Estimates, from a fitted model

For each compound: ML-estimated energy gap [electron-volts]; ML-estimated highest optical phonon frequency [meV]; ML-estimated Vickers hardness [GPa]; ML-estimated heat conductivity [W/(cm K)]; ML-estimated atomic volume Ω [Å³ per atom]
Co₀.₀₈₃Mn₀.₇₄₇Ge₀.₉₃Sn₁.₉₉Te₅: 0.37, 23, 0.95, 0.0063, 29.6
Sn₀.₁₅Zn₂.₈₅Sb₂: 0.60, 24, 1.80, 0.0161, 24.0
Ga₁.₉₂Mn₀.₀₈GePbSe₆: 1.9, 38, 2.36, 0.0074, 26.2
Sb₀.₉₈As₀.₀₂SeBr: 1.9, 29, 0.67, 0.0088, 28.4
CdNaCO₃F: 5.3, 190, 2.18, 0.0205, 12.77
Mg₂BaAs₂: 1.5, 34, 4.06, 0.0495, 26.9
CdIn₀.₈Al₁.₂S₄: 3.3, 55, 2.70, 0.0172, 23.6
K₁.₉₂Cs₀.₀₈In₃AgSe₆: 1.7, 30, 1.14, 0.0062, 30.0
BiZnOMo₀.₃₂Se₀.₆₈: 0.8, 73, 2.34, 0.0166, 20.2
SrH₄ (I4/mmm, no. 139): 4.7, 260, 2.07, 0.0403, 11.62
InGaCu₀.₁₂Zn₁.₈₈O₅: 3.1, 83, 7.3, 0.108, 11.73
Bi₀.₇₇Dy₀.₂₃VO₄: 2.6, 110, 4.68, 0.0145, 13.80
SnDyNaSb₂: 0.25, 24, 2.18, 0.0120, 29.2
FeTl₂NaCl₆: 2.0, 38, 0.90, 0.0081, 25.9
Ca0.08Eu0.92Zn2Sb2: 0.45, 23, 2.60, 0.0199, 26.5
Al₃As₂₅In₂₂: 0.66, 41, 3.90, 0.072, 27.2
ZnTa₂Sr₃O₉: 4.5, 100, 9.5, 0.0232, 12.89
Ba₀.₀₁Sr₀.₉₉Cu₂Si₂O₇ (Pnma, no. 62): 2.9, 130, 7.1, 0.0305, 12.52
Ti₃La₂Li₂S₁₀: 0.9, 55, 2.53, 0.0081, 20.1
HgAg₂SiS₄ (Pmn2₁, no. 31): 2.2, 67, 1.61, 0.00414, 22.0
Ba0.08Pb0.32Ca0.3Sr0.3MoO4: 3.5, 110, 3.55, 0.0188, 14.34
Sr0.1La0.9O2: 3.7, 84, 6.7, 0.0259, 15.69
Na3AgSe2: 2.4, 27, 0.74, 0.0140, 25.7
Sr₂MnLi₂Se₂O₂: 2.4, 69, 3.19, 0.0204, 17.51
Tb₂Cs₃Cl₉: 6.5, 35, 0.70, 0.0069, 32.4
Ag₆AsS₅Br: 1.4, 47, 0.90, 0.00236, 21.6
MnH₂S₂O₈: 6.4, 280, 1.98, 0.0186, 11.56
TbCsSe₂: 2.9, 22, 1.64, 0.0158, 32.3
Bi₃Co₂Na₉Cl₂O₁₀: 2.3, 83, 2.16, 0.0131, 16.65
GdBaRbS₃: 3.7, 33, 1.76, 0.0147, 29.2
BP7Pt3S25: 1.9, 90, 1.67, 0.0383, 24.5
Sr₂PbS₄: 1.8, 43, 1.70, 0.0096, 26.3